Machine-learning estimates, not calculations

formula; functional; remark; work of separation [J/m²]
Fm-3m ScN(100) on P42/mnm GeO2(100); ML-estimated r2SCAN+rVV10; -; 0.83
orthorhombic TiSi(210) deposited on tetragonal CuAl₂(101); ML-estimated r2SCAN+rVV10; -; 2.49
pyrite-type PdAs₂(110) deposited on orthorhombic PdSe₂(001); ML-estimated r2SCAN+rVV10; this method failed a lab check: work of separation; 0.62
Fm-3m LaTe(100) on Fm-3m CaS(100); ML-estimated r2SCAN+rVV10; this method failed a lab check: work of separation; 0.45
orthorhombic Cu₃Sn(100) deposited on cubic HoTl(110); ML-estimated r2SCAN+rVV10; -; 2.04
CoAl(110) on W-ended W2B(001) (CuAl2 structure); ML-estimated r2SCAN+rVV10; this method has passed no lab check, and failed one on pairs that react; 5.12
P63/mmc NbSe2(0001) on Pm-3m NdB6(111); ML-estimated r2SCAN+rVV10; -; 0.86
orthorhombic Pt₂Ge₃(100) deposited on hexagonal GaN(10-10); ML-estimated r2SCAN+rVV10; this method failed a lab check: work of separation; 1.94
hexagonal BaNiO₃(10-10) deposited on cubic KCl(110); ML-estimated r2SCAN+rVV10; -; 0.46
rhombohedral Sb₂Te₃(0001) deposited on cubic SrSe(100); ML-estimated r2SCAN+rVV10; -; 0.32
La(001) deposited on HfSi₂(111); ML-estimated r2SCAN+rVV10; this method has passed no lab check, and failed one on pairs that react; 2.91
cubic CoAl(110) deposited on orthorhombic LaScO₃(100); ML-estimated r2SCAN+rVV10; this method failed a lab check: work of separation; 1.41